monoclinic yttrium molybdenum carbide Y₂Mo₂C₃ in No. 12 by ML-r²SCAN -> ε_2^inter(2 eV) 13.9
monoclinic Dy₁₆Si₂₄Ru₂₁Rh₇ in No. 8 by ML-r²SCAN -> ε_2^inter(2 eV) 17.8